# Surrogate-model predictions

We ran ML-r²SCAN on the (0001) surface plane of trigonal Mg3B4O (space group P3m1) and found that its E_vac − EF is 4.04 eV.

When the (21-30) surface plane of hexagonal Ti6CuTe2 (space group P-62m) is calculated with ML-GGA-PBEsol, the E_vac − EF is 3.74 eV.

We ran ML-r²SCAN on the (201) surface of BaAu3 (space group Pmmn) and found that its E_vac − EF is 3.22 eV.

When the (1 1 -1) surface plane of monoclinic Bi5Se2 (space group C2/c) is calculated with ML-r²SCAN, the E_vac − EF is 4.16 eV.